Rough figures, taken from calculations and perturbed at random

Within approximate HSE06, the S_C substitutional defect adjacent to N substituting for C in 4H-SiC (remark: at or just beyond a band edge in HSE06) is found to have a ε(0/-1) referenced to the valence band edge of 3.38 eV.

Within approximate HSE06, a complex of one Ta atom in place of a host Hf atom and the Si-on-Hf substitution at nearest-neighbour separation in polar orthorhombic HfO2 (remark: some electrons of Si_Hf–Ta_Hf(-4) may be the host's own; the host may rearrange around Si_Hf–Ta_Hf(-4)) is found to have a -2/-4 thermodynamic level (from VBM) of 5.38 eV.

The Hf_Si-Si_N complex in β-Si3N4 was studied in approximate HSE06 (remark: Hf_Si–Si_N(+4) may not be converged; Hf_Si–Si_N(+3) may not be converged), where its E(+4/+3) − E_VBM equals 0.6 eV.